According to ML-r²SCAN+rVV10, 1L Sb2Te3 on a Sn(101) electrode has a work of separation without relaxation of 0.44 J/m².

According to ML-r²SCAN, MgZrCrO6 (P4_2nm, No. 102) has a mh* of 2.00 m_0.

According to ML-r²SCAN, a (011) slab of LaPO4 (P2_1/c, No. 14) has an E_surf of 0.65 J/m².

According to ML-HSE06 + spin-orbit coupling, the MgSSe (Se content 12.5%)/ZnSTe (Te content 56.25%) heterojunction grown on GaP0.6875Sb0.3125(001) (remark: this method failed a lab check) has a valence band offset ΔEv (positive if lower in ZnS0.4375Te0.5625) of -2.06 eV.

According to ML-r²SCAN+rVV10, 1L BiOCl on an AuAl2(111) electrode has a work of separation without relaxation of 0.35 J/m².

At the ML-r²SCAN level, Al0.52Hf0.32Ta0.16O1.82 glass (remark: a learned potential made the glass) shows a dielectric constant κ (static) of 13.6.

At the ML-r²SCAN+rVV10 level, PuP2S6 (P4_2/m, No. 84) shows a mh* of 2.76 m_0.

At the ML-r²SCAN level, a (11-20) slab of Zr5RhSb3 (P6_3/m, No. 176) shows a work function φ of 3.85 eV.

At the ML-r²SCAN+U and HSE06 level, NiSc2O4 (P2_1/c, No. 14) shows a static dielectric constant of 16.7.

According to ML-r²SCAN, Lu/Pd site exchange in Lu7PdSi8 (P-1, No. 2) (charge: 0) has a site-exchange energy for two neighboring atoms of 2.96 eV.

At the ML-r²SCAN with HSE06 band edges level, the W/ZnO(10-10) metal-semiconductor junction (remark: this method failed a lab check) shows a Schottky barrier Φn of -0.10 eV.

According to ML-r²SCAN+rVV10 with HSE06 band edges, the pseudobrookite-type Ta3N5(110)–Sb(0001) interface has a Schottky barrier Φn of 0.56 eV.

According to ML-r²SCAN, a film of crystalline CrNb on Al2O3, interfacial oxygen 7 nm⁻² (remark: a learned potential made the glass; this method failed a lab check) has a Φm,eff of 4.47 eV.

According to ML-HSE06, O vacancy in TiO2 (P3221) (remark: further charges may be stable) has a (0/-) acceptor level above the valence band of 5.22 eV.

According to ML-GGA-PBEsol, CsZr8In7Se8 (P3, No. 143) has an electron-phonon resistivity at 300 K of 76 uOhm cm.

At the ML-r²SCAN level, YSnGa2 (Fm-3m) shows a bulk modulus B0 of 67 GPa.

At the ML-HSE06 level, ZnGaAlS4 (I-4, No. 82) shows a predicted energy gap of 3.92 eV.

At the ML-r²SCAN+rVV10 level, P-3m1 BaMg2Sb2(0001) on Fm-3m BaO(100) (remark: this method failed a lab check) shows a work of separation (WoS) of 1.03 J/m².

At the ML-r²SCAN with HSE06 band edges level, interstitial O in KCuPO4 (Pna21) (remark: further charges may be stable) shows a (+/0) donor level above the valence band of 0.95 eV.

At the ML-r²SCAN level, Sn2MoPd3 (P4/mmm, No. 123) shows an unscreened plasma frequency of 5.16 eV.

According to ML-r²SCAN, CsNbO2F2 (P1, No. 1) (remark: without LO-TO splitting) has a top zone-centre optical mode of 890 cm^-1.

According to ML-HSE06 on a learned potential's paths, Vac_Pb migration in Pb2ZnSeO6 (P2_1/c, No. 14) (ion charge: 2, path: the easiest) has a migration barrier of 2.09 eV.

According to an ML model of the study of adsorption in HSE06 (starting from r²SCAN's structures), a (10-3) slab of Zn9O10 (P-1, No. 2) has a DFT-HSE06 adsorption energy of atomic hydrogen of -0.96 eV.

At the ML-r²SCAN level, Ba4As6O13 (Iba2) shows a mh* of 2.19 m_0.

At the ML-r²SCAN level, V5B6 (Amm2) shows a bulk modulus B0 of 289 GPa.

According to ML-r²SCAN+rVV10 with HSE06 band edges, 1L Sb2Te3 on an As(01-12) electrode (remark: this method failed a lab check) has a Schottky barrier Φn of -0.04 eV.

According to ML-r²SCAN+rVV10, amorphous Hf52Ti36Zr8Si4 oxide (remark: a learned potential made the glass) has a mass density ρm of 6.99 g/cm3.

At the ML-r²SCAN level, MoRh2Cu (P6_3/mmc, No. 194) shows a predicted energy gap of 0.00 eV.

According to ML-r²SCAN+rVV10, P0.06Te0.25S0.69 glass (remark: a learned potential made the glass) has a formation energy per atom (E_form) of 0.09 eV per atom.

At the ML-r²SCAN+rVV10 with HSE06 band edges level, the wurtzite-type ZnO(10−10)–La(001) interface shows a Schottky barrier Φn of -0.36 eV.

According to ML-r²SCAN with HSE06 band edges, the TaPt3/α-Ga2O3(0001) metal-semiconductor junction (remark: this method failed a lab check) has a Schottky barrier Φn of 0.94 eV.

According to ML-r²SCAN+rVV10, K2TeH2Cl8 (P213) has a mh* of 10.4 m_0.